Machine-learning estimates, not calculations

With estimated HSE06 hybrid DFT, we obtain for the Mn-P pair (Mn$_{\mathrm{i}}$–P$_{\mathrm{O}}$) in theta-Al$_{2}$O$_{3}$ a complex binding energy (Fermi energy at the conduction band edge, positive means attraction) of 0.35 eV.

With surrogate HSE06 hybrid DFT, we obtain for the W-Sr pair (W$_{\mathrm{Ga}}$–Sr$_{\mathrm{Ga}}$) in GaAs a complex binding energy (neutral defects, positive means attraction) of 1.38 eV.